The numbers that follow are not calculations or measurements: all are machine-learned estimates of what the specified method would give. Some random noise has been added.

At the ML-HSE06 level, the binding energy (energy released on pairing) for neutral pair from neutral constituents for Be on Ge's site next to interstitial vanadium in diamond-cubic Ge (Fd-3m) is 2.1 eV.
As for the vacancy-dopant cluster N4V in diamond cubic Si (Fd-3m), the total binding energy (fully separated minus clustered, neutral charge states throughout) with ML-HSE06 comes out at about 10.43 eV.
Based on ML-HSE06, the cumulative binding energy for the vacancy-dopant cluster Se2PV in diamond-cubic Ge (Fd-3m) (remark: all defects neutral) is estimated at 6.0 eV.
ML-HSE06 puts the total neutral-cluster binding energy for the SiIn2V complex in germanium at 1.9 eV.
The entry for the (Sn_Si + Mn_i) complex in zinc-blende Si0.5Ge0.5 (an ordered alloy) records the ML-HSE06 binding energy (energy released on pairing) for neutral defects as about 0.13 eV.
Evaluating the binding energy (positive if they attract) (between neutral defects) for the Fe_i-Cu_Ge associate in zinc-blende Si0.5Ge0.5 (ordered mixed crystal) with ML-HSE06 gives about 1.6 eV.
Entry for a vacancy of Ge next to interstitial Mn in diamond-cubic Ge (Fd-3m): ML-HSE06 binding energy of the complex (neutral pair from neutral constituents, energy released on pairing) = 3.7 eV.
Entry for a vanadium-for-germanium substitution adjacent to a zinc interstitial in zinc blende SiGe (chemically ordered alloy): ML-HSE06 complex binding energy (positive = bound) for neutral pair from neutral constituents = 1.2 eV.
